Calculated results with some random noise added

[approximate HSE06] monoclinic hafnia (P2₁/c), S-Li pair (S_O–Liᵢ) (remark: a level of S_O–Li_i may be missing): binding energy (positive if they attract) (S_O(0) + Li_i(+1) → S_O–Li_i(+1)) = 0.01 eV
[approximate HSE06] 4H-silicon carbide (P6₃mc), Ti-H pair (Ti_Si–Hᵢ): transition level above valence band (+1/-1) = 1.85 eV